Approximate values: calculated results with some random noise added.

The entry for the S-decorated Σ9(221) GB of Co (interstitial position 1) records the approximate r2SCAN mean segregation energy ΔE_seg per point defect as -0.8 eV.
For Co(0001)/MgO(110), we find the approximate r2SCAN+rVV10 with HSE06 band edges ΦBn to be 2.9 eV.
[approximate r2SCAN+rVV10] The work of separation without relaxation for the 1L-BiOBr/1T-TaS2 interface is about 0.6 J/m2.
Approximate r2SCAN puts the mean segregation energy ΔE_seg per point defect for the S-doped W Σ3(111) GB (substitution at the compact site) at about -3.4 eV.
Next is the F interstitial at the interface between Si0.75Ge0.25 and the Si(110) substrate (sheet concentration of 1.19×10¹⁴ atoms/cm²) (remark: the alloy is an ordered stand-in), where approximate HSE06 puts the impurity energy in bulk Si0.75Ge0.25 relative to bulk silicon at 0.0 eV.
The table lists the approximate HSE06+SOC barrier height for holes going from Ge0.90625Sn0.09375 to Si0.25Ge0.75 for Ge0.90625Sn0.09375/Si0.25Ge0.75 on Ge(110) as about 0.4 eV.
For a vacancy of O next to a vacancy of O in rutile SnO2 (P42/mnm), the approximate HSE06 metastable Ec − ε(3+/2+) is 2.88 eV.
